Rough figures, taken from calculations and perturbed at random

Task: estimate the approximate r2SCAN result for F on N moving with a neighbouring V_N, q = +3 in bulk hexagonal BN (remark: r2SCAN's barrier changed by -0.39 eV from the smaller supercell to the larger, so it may not be converged in the cell's size; The guest and the vacancy have formal charges of one sign, so they may repel, and be kept together only by the definition; At the highest saddle the closed shell isn't the lowest electronic state).
Answer: migration enthalpy (in all three dimensions) 3.92 eV

Task: estimate the approximate r2SCAN result for vacancy-mediated O diffusion in WSe2 in P63/mmc (bulk 2H, on Se's site, paired with a vacancy of Se, charge 0).
Answer: rate-limiting migration barrier (within the (0 0 1) plane) 3.46 eV

Q: What does approximate HSE06 give for Ti on interstitial sites [+4] in HfO2 (monoclinic)?
A: The migration energy (along [1 0 1]) is 2.17 eV.

Q: What does approximate r2SCAN give for interstitial Zn in the +2 charge state in rutile TiO2?
A: The migration enthalpy (along [0 0 1]) is 0.24 eV.

Q: What does approximate HSE06 give for the +1 state of K(i) in GeO2 (rutile)?
A: The long-range migration barrier (along [0 0 1]) is 0.16 eV.